1. orthorhombic CsCuO(110) on a trigonal Pr2O3(0001) substrate: ML-r2SCAN+rVV10 with HSE06 band edges (remark: 4f levels left out) valence-band offset (CsCuO minus Pr2O3) 3.24 eV
2. gold in copper at 800 K: ML-r2SCAN free energy of solute segregation to grain boundaries -0.32 eV
3. orthorhombic GeS(001)/tetragonal BiOF(001) interface: ML-r2SCAN+rVV10 (remark: this method failed a lab check) ideal work of separation 0.31 J/m²
4. Mg8InB15Ge8N32 [I-4]: ML-r2SCANh formation energy from the elements -0.87 eV/atom
5. Li4MgGe2S7 [Cc], erbium-for-magnesium substitution, growth conditions giving the lowest defect formation energy: ML-r2SCAN+rVV10 with HSE06 band edges (remark: further charges may be stable) ΔHf (EF = E_VBM + Eg/2) 1.07 eV
6. gold in palladium at 450 K: ML-r2SCAN free energy of solute segregation to grain boundaries -0.17 eV
7. MgTi2NiF12 [Cc], Mg and Ti on each other's sites, charge: 0: ML-r2SCAN formation energy of a close antisite pair 0.85 eV
8. ScRh on GaN(10-10): ML-r2SCAN with HSE06 band edges (remark: this method failed a lab check) Schottky barrier height for electrons 0.63 eV